| Formula | Space group | Method | ε″ (interband, 1.5 eV) |
|---|---|---|---|
| Nb4ZnGa9 | Cmmm, orthorhombic | ML-r2SCAN | 21.3 |
| CaBaIr4Si4 | P4/mmm, tetragonal | ML-r2SCAN | 16.6 |
| Zr3Al | Pm-3n, cubic | ML-r2SCAN | 32.3 |
| Ti3CuS | Cmcm | ML-r2SCAN | 27.0 |
| TaTi14Au | P4/mmm, tetragonal | ML-r2SCAN | 27.6 |
| SrY3Pd8 | R3m, rhombohedral | ML-r2SCAN | 27.1 |
| ZrNbSi2 | P2_1/c, monoclinic | ML-r2SCAN | 23.9 |
| Y6NiAl2 | P-62m, hexagonal | ML-r2SCAN | 18.2 |
| Pt2Ni2Cu | P4/mbm, tetragonal | ML-r2SCAN | 32.1 |
| La3ZrAl8 | R3m, rhombohedral | ML-r2SCAN | 36.5 |
| Sc3NiPd2Al3 | P-62m, hexagonal | ML-r2SCAN | 22.6 |
| InPdSb | Pnma | ML-r2SCAN | 30.5 |
| YMgInSn2 | I-4m2, tetragonal | ML-r2SCAN | 28.3 |
| Al35Ga5W8 | Fm-3m | ML-r2SCAN | 29.8 |
| Sc2Ir5GaSi2 | P4/mbm, tetragonal | ML-r2SCAN | 18.5 |
| Ni3ScHf2As6 | C2/m, monoclinic | ML-r2SCAN | 24.7 |